Surrogate-model predictions

We ran ML-r²SCAN+rVV10 on P-6m2 NbN(10-10) on I-4 Cu2ZnGeTe4(001) (remark: this method failed a lab check: work of separation) and found that its work of separation is 0.97 J/m².
When Zr(0001) (P6$_{3}$/mmc) on top of WN(10-10) (P-6m2) is calculated with ML-r²SCAN+rVV10, the work of separation is 4.23 J/m².
We ran ML-r²SCAN+rVV10 on the Pt(001)–TiSi$_{2}$(001) (C49 type) interface (remark: this method has passed no lab check, and failed one on pairs that react) and found that its work of separation is 5.21 J/m².
When ZnS(0001)B (P6$_{3}$mc) on top of Ag$_{3}$PS$_{4}$(010) (Pmn2$_{1}$) is calculated with ML-r²SCAN+rVV10, the work of separation is 0.36 J/m².